Learned estimates of DFT results for materials that may not exist (not first-principles results).

Crystal, Space group, Case, Theory, Remark, Result
BaAl2Ge2O8, P-3m1, -, ML-r2SCAN shifted to the HSE06 gap, -, birefringence value (Δn) at λ = 589 nm 0.0128
La7ScSi4Mo4O24, P21/m, -, ML-r2SCAN+U, -, zero-point vibrational energy (ZPVE) 69.1 meV/atom
Ni5AgAl4, P-3m1, -, ML-r2SCAN, -, colour parameter L* 75.0
Ba3Si2AuI9, P-6m2, -, ML-r2SCAN+rVV10, -, theoretical density 5.05 g cm⁻³
Lu14RhSiW8O48, P2, -, ML-r2SCAN, -, Young's modulus 199 GPa
NiTl2CePS7, P-62c, -, ML-r2SCAN+rVV10, -, theoretical density 5.09 g cm⁻³
HfCu3O4, C2/m, -, ML-r2SCAN+U shifted to the HSE06 gap, -, optical anisotropy Δn in the long-wavelength limit 0.29
AgRh6Fe, P4/mmm, -, ML-r2SCAN, -, spectral width of the hyperbolic regime 0.000 eV
BiYCs2Te, Pbcm, -, ML-r2SCAN, -, theoretical density 4.59 g cm⁻³
AlSn2CuAs4, Fmm2, -, ML-r2SCAN, -, colour parameter L* 67.6
Zn2Au3Mg3, C2/m, -, ML-r2SCAN, -, C11 125 GPa
IrCaSb, R-3m, -, ML-r2SCAN, -, maximum plasma frequency 4.39 eV
Pt4PdZnSc3Sr, Pnma, -, ML-r2SCAN, -, spectral width of the hyperbolic regime 0.000 eV
Pt4Ca3Ge4, Immm, -, ML-r2SCAN, -, imaginary part of the interband dielectric function at 5 eV 6.29
Sc4GeN2Bi, P-6m2, -, ML-r2SCAN, -, mean imaginary dielectric constant ε₂ due to interband transitions at wavelengths of 800 to 2500 nm 30.2
Mn4Cr2In3S3, Cmc21, -, ML-r2SCAN, -, magnitude of the spin polarisation P at the Fermi energy 1.4 %
Ti12HfMg3, P4/mmm, -, ML-r2SCAN, -, maximum plasma frequency 2.01 eV
Ag2ZnZrS4, I-42m, -, ML-r2SCAN shifted to the HSE06 gap, -, theoretical maximum power conversion efficiency of a 0.5 μm thick solar cell from direct absorption 7.6 %
Al2ZnSiN4, I-42m, "phosphorus atom occupying a nitrogen lattice site (P_N), in the growth that favours it most", ML-r2SCAN with HSE06 band edges, further charges may be stable, charge-state +2 formation energy (EF at the VB maximum) 1.67 eV
AlGaHf4C2, P63/mmc, -, ML-r2SCAN, -, net spin moment 0.000 μ_B/atom
Ga3Mg, I4/mmm, -, ML-r2SCAN, -, phonon free energy at 50 K 22.2 meV/atom
SnV4C2P, P-6m2, -, ML-r2SCAN, -, C12 104 GPa
Pt6GaZn16Ca5Ba, P4mm, -, ML-r2SCAN, -, binding energy per atom relative to free atoms (SOC included) 2.95 eV atom⁻¹
PtRhBa2, R3m, -, ML-r2SCAN, -, imaginary part of the interband dielectric function at 0.75 eV 19.5
IrPt6Zn, C2/m, -, ML-r2SCAN, -, net spin moment 0.002 μ_B/atom
Ca2MgMoN4, Pmn21, "Cr on Mg's site, in the growth that favours it most", ML-r2SCAN with HSE06 band edges, further charges may be stable, charge-state +1 formation energy (EF at the VB maximum) -0.37 eV
HgCd3Se4, Pmn21, "interstitial Se, in the growth that favours it most", ML-r2SCAN+rVV10 with HSE06 band edges, further charges may be stable, charge-state +2 formation energy (EF at the VB maximum) 0.89 eV
SnIn3Nb2Ba2, Cm, -, ML-r2SCAN, -, binding energy per atom relative to free atoms (SOC included) 3.60 eV atom⁻¹
Zn3Hf, R-3m, -, ML-r2SCAN, -, C44 61.0 GPa
NiNb2O6, C2/m, -, ML-r2SCAN, -, maximum on-site magnetic moment 1.61 Bohr magnetons
tetragonal VNi3(101) contact on cubic C(110), -, -, ML-r2SCAN+rVV10 with HSE06 band edges, this method failed a lab check, hole Schottky barrier 1.08 eV
MnHfP, Pnma, -, ML-r2SCAN, -, spin polarization ratio at the Fermi level -42 %